Machine-learning estimates, not calculations

{"compound": "bixbyite Y2O3", "system": "complex of Li replacing an Y atom and a Cu atom at an interstitial site", "method": "ML-HSE06", "remark": "shallow levels aren't counted", "energy of the -1/-3 transition above the valence band top [eV]": 5.5}
{"compound": "β-Ga2O3", "system": "Ba at a site normally held by Ga and the Zn-on-Ga substitution side by side", "method": "ML-HSE06", "remark": "shallow levels aren't counted", "0/-1 level, VBM-referenced [eV]": 1.36}
{"compound": "A-La2O3", "system": "C_La-Cl_O pair", "method": "estimated HSE06", "remark": "shallow levels aren't counted", "transition level for +4/+2 relative to the VBM [eV]": 0.56}
{"compound": "monoclinic HfO2", "space_group": "P21/c", "system": "nearest-neighbor pair of an extra, interstitial copper atom and interstitial copper", "method": "ML-HSE06", "remark": "shallow levels aren't counted", "thermodynamic charge transition level (+4/+3) from the valence band [eV]": 1.85}
{"compound": "rutile GeO2", "system": "As_Ge-La_Ge pair", "method": "ML-HSE06", "remark": "shallow levels aren't counted", "transition level above valence band (+2/+1) [eV]": 0.13}
{"compound": "w-AlN", "system": "nearest-neighbour pair of substitutional In on the Al site and the V_N defect", "method": "surrogate HSE06", "remark": "shallow levels aren't counted", "position of the +2/+1 level above the VBM [eV]": 0.79}
{"compound": "diamond cubic Si", "space_group": "Fd-3m", "system": "C on Si's site next to Nb on Si's site", "method": "estimated HSE06", "remark": "shallow levels aren't counted", "0/-1 ionization level above the VBM [eV]": 1.13}
{"compound": "rhombohedral perovskite LaAlO3", "system": "nearest-neighbor pair of Ti replacing an Al atom and substitutional Ga on the O sublattice", "method": "ML-estimated HSE06", "remark": "shallow levels aren't counted", "+6/+4 charge-state transition energy above the VBM [eV]": 1.75}
{"compound": "zinc-blende GaAs", "space_group": "F-43m", "system": "Ga on As's site next to interstitial vanadium (V, which isn't a vacancy)", "method": "ML-predicted hybrid DFT (HSE06)", "remark": "shallow levels aren't counted", "charge-state transition level (1−/0) referenced to the VBM [eV]": 0.97}
{"compound": "Hf0.5Zr0.5O2 in hafnia's polar orthorhombic form, with Hf and Zr in alternate (001) planes", "system": "Li_i defect next to B occupying one Hf site", "method": "ML-estimated HSE06", "remark": "shallow levels aren't counted", "transition level above valence band (+2/+1) [eV]": 0.67}
{"compound": "α-Al2O3", "system": "Nb_Al-H_i pair", "method": "surrogate HSE06", "remark": "shallow levels aren't counted", "+2/+1 ionization level above the VBM [eV]": 3.62}
{"compound": "β-Si3N4", "system": "Ca_Si-K_i pair", "method": "surrogate HSE06", "remark": "shallow levels aren't counted", "0/-1 level relative to the VBM [eV]": 1.33}
{"compound": "4H-SiC", "system": "Ru_C-Cr_i complex", "method": "estimated HSE06", "remark": "shallow levels aren't counted", "transition level for +1/0 relative to the VBM [eV]": 1.98}
{"compound": "α-quartz SiO2", "system": "C_O-Li_i complex", "method": "ML-HSE06", "remark": "shallow levels aren't counted", "transition level above valence band (+1/0) [eV]": 3.28}
{"compound": "wurtzite GaN", "space_group": "P63mc", "system": "Na replacing a Ga atom next to Y in place of one Ga atom", "method": "estimated HSE06", "remark": "shallow levels aren't counted", "+1/0 level relative to the VBM [eV]": 0.09}
{"compound": "cubic GaSb", "system": "Se at a Sb site paired with a V_Ga vacancy", "method": "ML-HSE06", "remark": "shallow levels aren't counted", "0/-1 charge-state transition energy above the VBM [eV]": 0.08}
{"compound": "monoclinic ZrO2", "system": "substitutional Si on the Zr sublattice paired with a W atom occupying a Zr site", "method": "ML-HSE06", "remark": "shallow levels aren't counted", "ε(0/-1) − E_V [eV]": 4.74}
{"compound": "C", "space_group": "Fd-3m", "system": "N_C-Li_i complex", "method": "ML-estimated HSE06", "remark": "shallow levels aren't counted", "transition level above valence band (+1/0) [eV]": 2.31}
{"compound": "InGaZnO4", "space_group": "P2/m", "system": "nearest-neighbor pair of an Al atom occupying a Ga site and an Ag atom occupying an In site, an ordered alloy", "method": "ML-HSE06", "remark": "shallow levels aren't counted", "position of the -1/-2 level above the VBM [eV]": 1.4}
{"compound": "bixbyite Sc2O3", "system": "vacancy of Sc next to a vacancy of Sc", "method": "surrogate HSE06", "remark": "shallow levels aren't counted", "transition level above valence band (-4/-6) [eV]": 2.72}
{"compound": "2H-WS2", "space_group": "P63/mmc", "system": "complex of an O_S substitution and a Mn_i interstitial", "method": "surrogate HSE06", "remark": "shallow levels aren't counted", "+1/0 thermodynamic level (from VBM) [eV]": 1.22}